Estimates for ideal, clean interfaces

| Compound | Theory | Remark | Result |
|---|---|---|---|
| P31c Si3N4(10-10) on P-62m CaP(10-10) | ML-predicted r²SCAN+rVV10 | - | work per unit area to separate the interface into two free surfaces 2.9 J/m2 |
| rhombohedral PtTe(0001) with a cubic Li(110) overlayer | ML-predicted r²SCAN+rVV10 | - | work per unit area to separate the interface into two free surfaces 1.54 J/m2 |
| I-4 Zr3Te(101) on I4/mmm Pt2Si(112) | ML-predicted r²SCAN+rVV10 | - | work per unit area to separate the interface into two free surfaces 3.3 J/m2 |
| Sc(0001) on CoSi2(110) (fluorite structure) | ML-predicted r²SCAN+rVV10 | this method has passed no lab check, and failed one on pairs that react | reversible work per unit area to separate the interface into two free surfaces 4.26 J/m2 |
| orthorhombic Na2PtO2(001) with an orthorhombic BaAu2P4(001) overlayer | ML-predicted r²SCAN+rVV10 | - | work per unit area to separate the interface into two free surfaces 0.71 J/m2 |
| Fm-3m Cs2SnCl6(110) on Pbcn Rh2O3(010) | ML-predicted r²SCAN+rVV10 | - | work per unit area to separate the interface into two free surfaces 0.57 J/m2 |
| orthorhombic KAuO2(011) with a tetragonal ZnCN2(110) overlayer | ML-predicted r²SCAN+rVV10 | - | work per unit area to separate the interface into two free surfaces 0.52 J/m2 |
| tetragonal zirconia-type ZrO2(101)/K(110) interface | ML-predicted r²SCAN+rVV10 | this method failed a lab check: a work of adhesion's change between two substrates | reversible work per unit area to separate the interface into two free surfaces 0.59 J/m2 |
| rhombohedral NiTiO3(0001) with a hexagonal PbI2(0001) [4H polytype] overlayer | ML-predicted r²SCAN+rVV10 | - | work per unit area to separate the interface into two free surfaces 0.4 J/m2 |
| orthorhombic CsCuO(110) with a cubic Al(100) overlayer | ML-predicted r²SCAN+rVV10 | this method failed a lab check: work of separation | work per unit area to separate the interface into two free surfaces 0.41 J/m2 |
| trigonal Ho2O2Se(01-11) with an orthorhombic PdGe(011) overlayer | ML-predicted r²SCAN+rVV10 | this method failed a lab check: work of separation | work per unit area to separate the interface into two free surfaces 0.92 J/m2 |
| Pnma Pd3B(001) on Cmcm Ta3N5(001) | ML-predicted r²SCAN+rVV10 | this method failed a lab check: work of separation | work per unit area to separate the interface into two free surfaces 1.96 J/m2 |
| cubic NbFeSb(110) with a cubic BaNbO3(100) overlayer | ML-predicted r²SCAN+rVV10 | this method failed a lab check: work of separation | work per unit area to separate the interface into two free surfaces 2.03 J/m2 |
| hexagonal Co(0001) with an orthorhombic LaRh(010) overlayer | ML-predicted r²SCAN+rVV10 | - | work per unit area to separate the interface into two free surfaces 2.54 J/m2 |
| orthorhombic CrB(010) with a hexagonal NdGa2(10-12) overlayer | ML-predicted r²SCAN+rVV10 | - | work per unit area to separate the interface into two free surfaces 3.73 J/m2 |
| tetragonal IrO2(110) with an orthorhombic AuSn4(010) overlayer | ML-predicted r²SCAN+rVV10 | - | work per unit area to separate the interface into two free surfaces 2.34 J/m2 |
| rhombohedral BiAlO3(11-20) with a cubic SrTiO3(110) overlayer | ML-predicted r²SCAN+rVV10 | - | work per unit area to separate the interface into two free surfaces 3.11 J/m2 |
| orthorhombic Ti9Se2(010) with a hexagonal LaZn5(11-21) overlayer | ML-predicted r²SCAN+rVV10 | - | work per unit area to separate the interface into two free surfaces 2.26 J/m2 |
| La(001) on Sr-ended SrMoO3(001) (cubic perovskite structure) | ML-predicted r²SCAN+rVV10 | this method has passed no lab check, and failed one on pairs that react | reversible work per unit area to separate the interface into two free surfaces 1.31 J/m2 |
| cubic ErMg(110) with a W(110) [Im-3m] overlayer | ML-predicted r²SCAN+rVV10 | - | work per unit area to separate the interface into two free surfaces 3.39 J/m2 |
| C49-type TiSi2(001)/Ba(110) interface | ML-predicted r²SCAN+rVV10 | this method has passed no lab check, and failed one on pairs that react | reversible work per unit area to separate the interface into two free surfaces 1.55 J/m2 |
| CdF2(111)/Al3Sc(111) interface | ML-predicted r²SCAN+rVV10 | this method failed a lab check: a work of adhesion's change between two substrates | reversible work per unit area to separate the interface into two free surfaces 1.34 J/m2 |
| cubic Li2S(111) with a trigonal HfS2(0001) overlayer | ML-predicted r²SCAN+rVV10 | - | work per unit area to separate the interface into two free surfaces 0.38 J/m2 |
| orthorhombic TiSi(210) with a cubic AuZn(100) overlayer | ML-predicted r²SCAN+rVV10 | - | work per unit area to separate the interface into two free surfaces 2.24 J/m2 |
| trigonal Ta2N(11-2-1) with a hexagonal Ho(10-10) overlayer | ML-predicted r²SCAN+rVV10 | - | work per unit area to separate the interface into two free surfaces 3.42 J/m2 |
| B-terminated YB2(0001)/Mg(0001) interface | ML-predicted r²SCAN+rVV10 | this method has passed no lab check, and failed one on pairs that react | reversible work per unit area to separate the interface into two free surfaces 4.22 J/m2 |
| Ti-terminated Ti2GaC(0001)/Zn(0001) interface | ML-predicted r²SCAN+rVV10 | this method has passed no lab check, and failed one on pairs that react | reversible work per unit area to separate the interface into two free surfaces 3.52 J/m2 |
| monoclinic TaON(100) with an orthorhombic Ru2Si(010) overlayer | ML-predicted r²SCAN+rVV10 | this method failed a lab check: work of separation | work per unit area to separate the interface into two free surfaces 1.52 J/m2 |
| tetragonal KN3(001) with a cubic BaSnO3(100) overlayer | ML-predicted r²SCAN+rVV10 | - | work per unit area to separate the interface into two free surfaces 0.67 J/m2 |
| P-421c Pd4S(100) on Cmcm Pd3Te2(021) | ML-predicted r²SCAN+rVV10 | - | work per unit area to separate the interface into two free surfaces 2.47 J/m2 |
| cubic Au(100) with a cubic YPt2(110) overlayer | ML-predicted r²SCAN+rVV10 | - | work per unit area to separate the interface into two free surfaces 2.8 J/m2 |
| orthorhombic HfGe2(001) with an orthorhombic ScGe(010) overlayer | ML-predicted r²SCAN+rVV10 | - | work per unit area to separate the interface into two free surfaces 2.02 J/m2 |